VCs2Te2Se (C2/m) | ML-r2SCAN+rVV10 | estimated energy band gap: 0.85 eV
Mg3ZnSi3GeO12 (Pmma) | ML-r2SCANh | estimated energy band gap: 5.12 eV
intermetallic Pu2Pt (Pnma) | ML-DFT-r2SCAN | estimated energy band gap: 0.00 eV
Cr2Ni3Ge2Ir8 (P1) | ML-DFT-r2SCAN | estimated energy band gap: 0.00 eV
Sc12TiBiO7 (scandium titanium bismuth oxide) (Fdd2) | ML-DFT-r2SCAN | estimated energy band gap: 0.00 eV
C16H20BrN (P2_1) | ML-r2SCAN+rVV10 | estimated energy band gap: 3.90 eV
Sr5As3Cl (P6_3/mcm) | ML-r2SCAN+rVV10 | estimated energy band gap: 0.89 eV
intermetallic Sr2PdGa7 (P-4m2) | ML-DFT-r2SCAN | estimated energy band gap: 0.00 eV
Ca16AuMo7O32 (calcium gold molybdenum oxide) (Cm) | ML-DFT-r2SCAN | estimated energy band gap: 0.34 eV
YIr2Ge2 (yttrium iridium germanide) (P4/nmm) | ML-DFT-r2SCAN | estimated energy band gap: 0.00 eV
intermetallic Ta8W2Mo (C2/m) | ML-DFT-r2SCAN | estimated energy band gap: 0.00 eV
Li2NbF6 (lithium niobium fluoride) (P-31m) | ML-DFT-r2SCAN | estimated energy band gap: 0.72 eV
intermetallic La7Al10 (R-3m) | ML-DFT-r2SCAN | estimated energy band gap: 0.00 eV
Ta2Sb2PW2O16F (P2_12_12_1) | ML-DFT-r2SCAN | estimated energy band gap: 3.09 eV
Ni3Co4ScMgO12 (P6_3mc) | ML-r2SCAN+U | estimated energy band gap: 0.35 eV
C4H10P14O3 (P-1) | ML-r2SCAN+rVV10 | estimated energy band gap: 2.69 eV